Learned estimates of DFT results for possibly hypothetical materials (not calculations)

ML-r2SCAN meta-GGA run on Li4ZnSi2S2(01-14) slab (P-3m1) finished: γ_surf = 0.6 J m⁻²
ML-r2SCAN+rVV10 run on Er7Fe2Te2(0 0 1) slab (Imm2) finished: γ_surf = 1.0 J m⁻²
ML-r2SCAN+U+rVV10 run on Na2Li2NiCo2W2O11(1 1 -1) slab (C2) finished: γ_surf = 1.0 J m⁻²
ML-r2SCAN meta-GGA run on SrPdAl5(1 1 3) slab (P4/mmm) finished: γ_surf = 0.9 J m⁻²
ML-r2SCAN meta-GGA run on Na3Ca10P29(1 0 0) slab (I4_1/acd) finished: γ_surf = 0.5 J m⁻²
ML-r2SCAN meta-GGA run on BaMg2Rh(1 0 0) slab (Pnma) finished: γ_surf = 0.7 J m⁻²
ML-r2SCAN meta-GGA run on URh2Ge2 (I4/mmm), (101) surface finished: γ_surf = 1.6 J m⁻²
ML-r2SCAN meta-GGA run on Ba12Ir10Zr11O39 (C2/m), (110) surface finished: γ_surf = 1.2 J m⁻²
ML-r2SCAN+rVV10 run on Li16Zn8Al16Te39 (P1), (101) surface finished: γ_surf = 0.5 J m⁻²
ML-r2SCAN meta-GGA run on SrSn2Te3 (Pmm2), (110) surface finished: γ_surf = 0.2 J m⁻²
ML-r2SCAN+rVV10 run on Ba4Sr6CoBiS13(1 3 0) slab (Cmc2_1) finished: γ_surf = 0.6 J m⁻²
ML-r2SCAN meta-GGA run on NaZnAl (Pnma), (015) surface finished: γ_surf = 0.6 J m⁻²
ML-r2SCAN meta-GGA run on Ti3Ta2GeN8(0 1 0) slab (Pc) finished: γ_surf = 1.3 J m⁻²
ML-r2SCAN meta-GGA run on Ca16La3Hf3N16 (C2/m), (31-1) surface finished: γ_surf = 0.7 J m⁻²
ML-r2SCAN meta-GGA run on Mg2Ir3O10(0 0 1) slab (C2/m) finished: γ_surf = 1.0 J m⁻²
ML-r2SCAN meta-GGA run on Cu8Ru7MoO16 (R-3m), (01-12) surface finished: γ_surf = 1.1 J m⁻²
ML-r2SCAN meta-GGA run on ScRu6As4(10-11) slab (P-6m2) finished: γ_surf = 1.7 J m⁻²
ML-r2SCAN meta-GGA run on MoPdAl2(1 1 2) slab (P4/mmm) finished: γ_surf = 2.1 J m⁻²
ML-r2SCAN meta-GGA run on ThTaAl2(1 0 3) slab (I4/mmm) finished: γ_surf = 1.5 J m⁻²
ML-r2SCAN meta-GGA run on Ir7Mo2Ga3(1 1 0) slab (P4_2/mmc) finished: γ_surf = 2.2 J m⁻²
ML-r2SCAN meta-GGA run on NdCoZn4(20-21) slab (P-6m2) finished: γ_surf = 1.3 J m⁻²
ML-r2SCAN meta-GGA run on Y4Mg3Cu(1 0 0) slab (P4/mmm) finished: γ_surf = 1.1 J m⁻²
ML-r2SCAN meta-GGA run on NiBi(1 1 0) slab (Cmcm) finished: γ_surf = 0.6 J m⁻²
ML-r2SCAN meta-GGA run on NaTaO3(01-12) slab (R-3) finished: γ_surf = 0.8 J m⁻²
ML-r2SCAN meta-GGA run on Hf7TiCd4N4 (P4/mmm), (110) surface finished: γ_surf = 1.6 J m⁻²
ML-r2SCAN meta-GGA run on BrF5(2 2 1) slab (Cmc2_1) finished: γ_surf = 0.1 J m⁻²
ML-r2SCAN+rVV10 run on SbAsSe4 (C2), (10-1) surface finished: γ_surf = 0.2 J m⁻²
ML-r2SCAN meta-GGA run on AgCuF6(2-1-13) slab (R-3) finished: γ_surf = 0.6 J m⁻²
ML-r2SCAN meta-GGA run on V11Al4(1 1 1) slab (P4_2/mnm) finished: γ_surf = 2.4 J m⁻²
ML-r2SCAN meta-GGA run on Tl2VRh3Au8(1 -2 1) slab (P-1) finished: γ_surf = 0.9 J m⁻²
ML-r2SCAN meta-GGA run on LaNiCuIn2(1 1 0) slab (P4/nmm) finished: γ_surf = 1.1 J m⁻²
ML-r2SCAN meta-GGA run on Ba3O2(O2) (I4/mmm), (1 1 8) surface plane finished: γ_surf = 0.5 J m⁻²